Estimates for ideal, clean interfaces

- LaMg(110) deposited on monoclinic Al<sub>2</sub>O<sub>3</sub>(100): surrogate r2SCAN+rVV10 (remark: this method failed a lab check: work of separation) ideal work of separation (W<sub>sep</sub>) 0.8 J/m^2